A fitted model's guesses for possibly hypothetical materials.

Calculations on Ba6ZrSi3O14 [Fm-3m] with ML-r2SCAN+rVV10 yield a direction-averaged phonon thermal conductivity of the isotopically pure crystal at 300 K from the Boltzmann transport equation with r2SCAN of 2.16 W/m-K.

With ML-r2SCAN with HSE06 band edges, we obtain for Li incorporated on the Cd sublattice in YCdPSe [R-3m] (remark: further charges may be stable) a (0/-1) CTL above the VBM of 0.00 eV.

With ML-HSE06+SOC, we obtain for the AlP1−xSbx (x = 0.8125)/Al0.875Ga0.125As0.9375Sb0.0625 interface, coherently strained to (001)-oriented InP0.5625Sb0.4375 (remark: this method failed a lab check) an electron barrier from the first layer into the second layer of -0.36 eV.

With ML-r2SCAN+rVV10 with HSE06 band edges, we obtain for Ir3Si4(100) (Pnma) on top of AlInN2(100) (Pmc2_1) [wurtzite (11-20)] (remark: this method failed a lab check) an n-type barrier height of 0.40 eV.

Calculations on intermetallic Np5CuBi3 [P6_3/mcm] with ML-r2SCAN+rVV10 yield a plasma frequency ωp of 2.09 eV.

With ML-r2SCAN, we obtain for a neutral O vacancy defect in sodium indium palladium oxide NaInPdO3 [P-1] (O-rich) an E_form of 3.09 eV.

Calculations on CrSi3O9 [P2_1/c] with ML-r2SCAN+U and HSE06 yield a static dielectric constant of 5.03.

Calculations on the niobium vanadium nickel telluride NbV3Ni4Te8 [R3m] with ML-r2SCAN+rVV10 yield a predicted E_gap of 0.00 eV.

Calculations on amorphous boron lead aluminum oxide (B0.51Pb0.36Al0.13O1.32) with ML-r2SCAN+rVV10 (remark: a learned potential made the glass) yield a ρ of 5.32 g/cm^3.

With ML-r2SCAN, we obtain for a dilute Se solute in Cr [Im-3m] a ΔH_sol (elemental solute reference) of 1.61 eV.

Calculations on the lithium magnesium cobalt fluoride LiMg4CoF12 [P2_1] with ML-r2SCAN yield an E_f of -3.38 eV per atom.

With ML-HSE06+SOC, we obtain for the gallium antimonide/Al0.5625Ga0.4375As0.4375Sb0.5625 interface, coherently strained to (001)-oriented InP (remark: this method failed a lab check) a hole barrier from the first layer into the second layer of 0.67 eV.

Calculations on the cobalt(0001)/potassium bromide (110) interface with ML-r2SCAN+rVV10 with HSE06 band edges yield an n-type barrier height of 2.09 eV.

With an ML model of the study of a defect (r2SCAN+rVV10, against HSE06's band edges), we obtain for the Cd interstitial in copper mercury aluminum sulfide CuHg2AlS4 [Cm] (remark: further charges may be stable) a mid-gap defect formation energy in the most favourable chemical-potential limit of 1.75 eV.

Calculations on HoAl2Fe4 [I4/mmm] with ML-r2SCAN (remark: 4f levels left out) yield a predicted E_gap of 0.00 eV.

With an ML model of a dielectric-dependent hybrid+SOC, we obtain for the potassium tantalate/LaGaxSc1−xO3 (x = 0.25) interface, coherently strained to (001)-oriented Ba0.5Ca0.5Sn0.75Ti0.25O3 (remark: this method failed a lab check) an electron barrier from the first layer into the second layer of 2.75 eV.

Calculations on amorphous As-Ge-Se-Sb (26 at.% Ge, 19 at.% Se and 15 at.% Sb, balance As) with an ML model of a learned potential yield a ρ of 4.98 g/cm^3.

With ML-r2SCAN, we obtain for ruthenium dissolved at low concentration in gold (Au) [Fm-3m] a ΔH_sol (elemental solute reference) of 1.41 eV.

With ML-r2SCAN, we obtain for the (201) face of intermetallic Mg5Sn4 [Cmce] a work function φ of 3.96 eV.

With ML-HSE06+SOC, we obtain for the AlAs1−xSbx (x = 0.1875)/gallium arsenide interface, coherently strained to (001)-oriented InP (remark: this method failed a lab check) a hole barrier from the first layer into the second layer of -0.40 eV.

Calculations on the magnesium cobalt rhenium oxide Mg4Co2ReO8 [Pnma] with ML-r2SCAN yield an effective mass of electrons of 5.7 m0.

Calculations on the Al0.125Ga0.875As0.625P0.375/In0.25Al0.125Ga0.625P interface, coherently strained to (001)-oriented AlAs with ML-HSE06+SOC (remark: this method failed a lab check) yield an electron barrier from the first layer into the second layer of -0.02 eV.

With ML-r2SCAN+rVV10, we obtain for hafnium(IV) selenite (Hf(SeO3)2) [R3] an effective mass of electrons of 1.84 m0.

Calculations on As incorporated on the Se sublattice in Al4Ga2Fe3Te2SeS9 [P1] with ML-HSE06 (remark: further charges may be stable) yield a (0/-1) CTL above the VBM of 1.03 eV.